Estimates, from a fitted model

ML-estimated work function φ of Gd2SeS2 is 4.42 eV at RT.